Approximate values from a learned model for real and hypothetical materials (not simulated directly).

compound, method, interface energy E_int [J m⁻²]
C49-TiSi2 on InAs(001), ML-r2SCAN meta-GGA, 0.71
Y2Au on top of AlN (000-1), ML-r2SCAN meta-GGA, 1.21
Sc on AlGaSb2(110), ML-r2SCAN meta-GGA, -1.59
ScGa3 on top of CdTe (110), ML-r2SCAN meta-GGA, 0.35
VB on top of Ge (110), ML-r2SCAN meta-GGA, 1.98
IrGa on top of H-terminated diamond (111), ML-r2SCAN meta-GGA, -0.03
MgGa2 on top of AlSb (001), ML-r2SCAN meta-GGA, 0.42
PtTe2 on top of CdTe (110), ML-r2SCAN meta-GGA, 0.61
CoSi on top of In2AsP (110), ML-r2SCAN meta-GGA, 1.66
PdSn3 on top of AlGaAs2 (110), ML-r2SCAN meta-GGA, 0.69
YGe on top of Cd2SeTe (110), ML-r2SCAN meta-GGA, -0.65
WSi2 on top of ZnO (0001), ML-r2SCAN meta-GGA, -0.26
LaPt5 on top of Cd2SeTe (001), ML-r2SCAN meta-GGA, 0.32
Sc5Si3 on top of ZnTe (110), ML-r2SCAN meta-GGA, -0.06
TiAl3 on top of AlGaN2 (10-10), ML-r2SCAN meta-GGA, 0.85
ZrIr3 on top of N-terminated diamond (001), ML-r2SCAN meta-GGA, 3.32
Rh2Si on top of ZnO (000-1), ML-r2SCAN meta-GGA, 0.89
PdCu3 on diamond(001), ML-r2SCAN meta-GGA, 4.30
TiNi3 on top of AlGaAs2 (001), ML-r2SCAN meta-GGA, 1.18
RhIn on top of BP (110), ML-r2SCAN meta-GGA, 1.51
TaPd3 on top of InAs (110), ML-r2SCAN meta-GGA, 0.57
Ni2Ge on top of CdSe (0001), ML-r2SCAN meta-GGA, 1.06
MoIr3 on top of c-BN (110), ML-r2SCAN meta-GGA, 4.31
YGa on top of diamond (110), ML-r2SCAN meta-GGA, 3.58